Estimates from a network trained on simulations (not calculations):

ML-HSE06 predicts that Na2Ag2PuS4 (C2/m) has a predicted bandgap of 1.07 eV.
ML-r²SCAN on a learned potential's paths gives O migration by the vacancy mechanism in La2O(CN2)2 (C2/c) (charge: -2, path: the easiest) a barrier height for migration of 1.47 eV.
ML-r2SCAN gives a dilute C solute in A15 molybdenum a solution enthalpy referenced to the pure solute element of 1.33 eV.
ML-r²SCAN+D3 gives a-Ge27Si13Se16S44 (at.%) (remark: a learned potential made the glass) an energy of formation of -0.35 eV per atom.
ML-r2SCAN gives the CdS (0001)/Zr3Ir interface an interface energy of -1.34 J/m².
ML-HSE06 with spin–orbit coupling predicts that the AlxGa1−xAs (x = 0.125)/InxAl1−xAs (x = 0.1875) interface, coherently strained to (110)-oriented GaAs (remark: this method failed a lab check) has a barrier height for holes going from Al0.125Ga0.875As to In0.1875Al0.8125As of 0.29 eV.
ML-HSE06 predicts that the Rb_Zn defect in Rb12Zn17GeS24 (C2) (remark: further charges may be stable) has a (+/0) thermodynamic transition level above the valence band edge of 0.49 eV.
ML-HSE06, on the structure from r²SCAN+rVV10 gives RbLiTe (P4/nmm) an ion-clamped dielectric constant from the HSE06 hybrid functional of 4.12.
ML-r²SCAN with HSE06 band edges gives the N_O defect in Bi2O2(SO4) (C2/c) (remark: further charges may be stable) a (+/0) thermodynamic transition level above the valence band edge of 0.44 eV.
ML-HSE06 with spin–orbit coupling predicts that In0.3125Al0.6875As0.5P0.5/Zn0.75Mg0.25S0.5Se0.3125Te0.1875 on GaAs(001) (remark: this method failed a lab check) has a barrier height for holes going from In0.3125Al0.6875As0.5P0.5 to Zn0.75Mg0.25S0.5Se0.3125Te0.1875 of 0.44 eV.
ML-r²SCAN+rVV10 predicts that RbLaSnSe3 (P21/m) has a hole effective mass of 1.33 m0.
ML-r²SCAN+U predicts that Ba3Cd3SiNi2Ge4O22 (Immm) has a predicted bandgap of 0.61 eV.
ML-r²SCAN with HSE06 band edges predicts that the N_Se defect in sodium tetraselenophosphate (Pmn21) (remark: further charges may be stable) has a (0/-) thermodynamic transition level above the valence band edge of 0.92 eV.
ML-r²SCAN+rVV10 predicts that a film of Ti (0001) on SnO2 (110) (remark: this method failed a lab check) has an ideal work of separation of 4.99 J/m².
ML-r2SCAN predicts that Mg4CdS5 (I-4) has a predicted bandgap of 3.50 eV.
ML-r2SCAN predicts that Sc4Zn4CrInRh (P4/mmm) has a bulk modulus K of 92 GPa.
ML-r2SCAN predicts that Fe2Co2AlAs2 (I4/m) has a formation energy of -0.10 eV per atom.
ML-r2SCAN predicts that NbMn2Pt3 (P4/mmm) has a bulk modulus K of 196 GPa.
an ML model of the study of a defect (r²SCAN+rVV10, against HSE06's band edges) predicts that the H_i defect in CuHgBe2GaTe5 (C2221) (remark: further charges may be stable) has a defect formation energy at mid-gap under the most favorable growth conditions of 1.64 eV.
ML-r²SCAN+rVV10 with HSE06 band edges predicts that Cr(110) on CaMoO4(001) (scheelite structure) has an n-type Schottky barrier of 0.57 eV.
ML-r²SCAN+rVV10 with HSE06 band edges gives TiN (001) bonded to KTaO3 (110) an n-type Schottky barrier of -0.65 eV.
ML-r2SCAN predicts that IrYBe2 (I4/mmm) has a formation energy of -0.46 eV per atom.
ML-r²SCAN+U gives ZrGe(CaO3)2 (R-3) (remark: without LO-TO splitting) a highest-frequency Γ mode without LO–TO splitting of 796 cm-1.
ML-r2SCAN predicts that Ta4Mn2Fe2Si3Ge (P3m1) has a G-modulus of 134 GPa.